Estimated by a model fitted to DFT

With ML-r2SCAN+rVV10, we obtain for a film of cubic Ag (100) on cubic YPt₃ (111) a separation work of 2.57 J m⁻².
With ML-r2SCAN+rVV10, we obtain for the Pb (111)/Si-terminated V₃Si (111) interface (remark: this method has passed no lab check, and failed one on pairs that react) an ideal work of separation (W_sep) of 1.91 J m⁻².